| Crystal | Theory | Remark | Conduction-band edge of Al$_{0.375}$Ga$_{0.625}$As$_{0.375}$Sb$_{0.625}$ above that of In$_{0.125}$Al$_{0.875}$Sb [eV] |
|---|---|---|---|
| In$_{0.125}$Al$_{0.875}$Sb/Al$_{0.375}$Ga$_{0.625}$As$_{0.375}$Sb$_{0.625}$ heterojunction on a (001) GaSb substrate | ML-HSE06 with spin–orbit coupling | this method failed a lab check | -0.47 |